## monoclinic Fe-Pd-Zr compound FePdZr6 (C2/m), neutral Fe vacancy (VFe), Fe-rich conditions
ML-r2SCAN meta-GGA results
defect formation energy: 1.4 eV

## tetragonal V-W-Mo compound V4W5Mo (P4/mmm)
ML-r2SCAN meta-GGA results
resistivity at 300 K: 6 μΩ cm

## orthorhombic Ca-Ga-Pd-Rh compound Ca8Ga20Pd9Rh3 (Pmmn), (102) face
ML-r2SCAN meta-GGA results
work function: 3.7 eV

## tetragonal K(IF5)2(HF2) (I4/mcm)
ML-r2SCAN meta-GGA results
mean electron mass: 2.5 electron masses

## monoclinic Sn3Pt13Sb16 (tin platinum antimonide) (P2/m), (100) face
an ML model of the study of adsorption in HSE06 (starting from r²SCAN's structures) results
adsorption energy of CO by HSE06: -0.6 eV

## Rh3In2S2 shandite
ML-r2SCAN meta-GGA results
bulk modulus: 113 GPa

## orthorhombic Sc-Rh-Pb compound Sc2Rh3Pb2 (Aem2)
ML-r2SCAN meta-GGA results
energy of formation: -0.6 eV per atom

## tetragonal ZnCuNi10N8 (zinc copper nickel nitride) (P-4m2)
ML-r2SCAN meta-GGA results
predicted band gap: 0.0 eV

## Zr (P63/mmc), dilute Cr solute
ML-r2SCAN meta-GGA results
heat of solution from its element: 0.8 eV

## cubic Co3GaB (cobalt gallium boride) (Pm-3m)
ML-r²SCAN+rVV10 results
mean linear thermal expansion at 300 K: 12 ppm/K

## 1L Bi2Se3/Al(100) interface
ML-r²SCAN+rVV10 with HSE06 band edges results
remark: this method failed a lab check
electron barrier: -0.8 eV

## SrSnxTi1−xO3 (x = 0.75)/LaLuO3 heterojunction, coherently strained to (001)-oriented Y0.5Bi0.5Ga0.75Lu0.25O3
an ML model of a dielectric-dependent hybrid+SOC results
remark: this method failed a lab check
hole barrier from the first layer into the second: -1.0 eV